Neither calculated nor measured, every value below is a machine-learned model's estimate of what the named method would find. Some random noise has been added.

Entry for a film of Au(001) on rock salt-structured VC(001) with 4.2e14 atoms/cm² of O at the interface (remark: this method has passed no lab check, and failed one on pairs that react): ML-estimated r²SCAN+rVV10 relaxed separation work (lower of the values for leaving the impurity on the film or on the substrate) = 0.8 J/m^2.
Result for an interface holding an amount of P equivalent to 1 ML between Sn(100) and wurtzite-structured GaN(10-10) (remark: this method failed its lab check), ML-estimated r²SCAN+rVV10 level, relaxed film-substrate work of separation: 0.80 J/m^2.
The ML-estimated DFT-r2SCAN relaxed interfacial work of separation for a layer of Rh(111) on a substrate of lithium niobate-structured LiTaO3(10-10) with N at 2/3 monolayer coverage sandwiched between them (remark: not checked against measurements) is about 0.1 J/m^2.
Within the ML-estimated DFT-r2SCAN approximation, the interfacial work of separation for the V(110)/X1 oxyorthosilicate-structured La2SiO5(-101) interface after the addition of 9.7e14 atoms/cm² of Mn (remark: not checked against measurements) takes the value 1.1 J/m^2.
Modelling Rh(001) on spinel-structured ZnAl2O4(001) with 6.2 atoms of C per square nanometre between them (remark: this method failed a lab check: a work of adhesion's change between two substrates) with ML-estimated r²SCAN+rVV10, one finds that the work of separation after relaxation is 1.3 J/m^2.
Q: What is the ML-estimated r²SCAN+rVV10 work of separation (relaxed, with the impurity staying on whichever surface gives the lower energy) for the Ir(001)-on-zircon-structured YVO4(100) interface carrying 5.6e14 atoms/cm² of Cr (remark: this method failed a lab check: a work of adhesion's change between two substrates)? A: 1.7 J/m^2.
Next is a film of CuPd(110) on In2O3(110) (bixbyite type) with 1/3 ML of N at the interface (remark: not checked against measurements), where ML-estimated DFT-r2SCAN puts the work of separation after relaxation at about 0.1 J/m^2.
Estimated interfacial work of separation for the Pt3Sn(111)/Pd-terminated delafossite-structured PdCoO2(0001) interface after the addition of 10.1 atoms of Cr per square nanometre (remark: this method has passed no lab check, and failed one on pairs that react) (ML-estimated r²SCAN+rVV10): 4.29 J/m^2.
Turning to a layer of Co(0001) on a substrate of Sn-terminated orthorhombic perovskite-structured SrSnO3(010) with 13.3 atoms/nm² of Mn sandwiched between them (remark: not checked against measurements), the ML-estimated DFT-r2SCAN work of separation after relaxation amounts to 3.2 J/m^2.
If ML-estimated r²SCAN+rVV10 is used for a film of AgMg(110) on rhombohedral MoB2-structured MoB2(10-14) with 8.6 atoms of H per square nanometre at the interface (remark: this method has passed no lab check, and failed one on pairs that react), the resulting impurity-modified work of separation is 1.4 J/m^2.
For reference, the ML-estimated r²SCAN+rVV10 relaxed work of adhesion for an interface holding a sheet density of 7.8e14 N atoms per cm² between V(110) and V-terminated 211 MAX-structured V2AlC(0001) (remark: this method has passed no lab check, and failed one on pairs that react) is about 5.3 J/m^2.
This section concerns a layer of Ru(0001) on a substrate of rutile-structured SnO2(110) with 4.7 F atoms per square nanometre sandwiched between them (remark: this method failed a lab check: a work of adhesion's change between two substrates), whose relaxed film-substrate work of separation in ML-estimated r²SCAN+rVV10 is 2.5 J/m^2.
